Machine-learning estimates, not calculations

cubic InP (F-43m), Cl_P-Re_In pair
functional: ML-estimated HSE06
binding energy (attraction positive) for Cl_P(+2) + Re_In(0) → Cl_P–Re_In(+2): 0.55 eV